Task: estimate the ML-HSE result for hexagonal Ba3(BO3)P [P63/mmc].
Answer: electronic part of the relative permittivity (εel) 4.59

Q: What does ML-r²SCAN give for the interface between largely disordered AlLa and amorphous HfO2 (remark: a learned potential made the glass)?
A: The unrelaxed Wad is 2.99 J/m^2.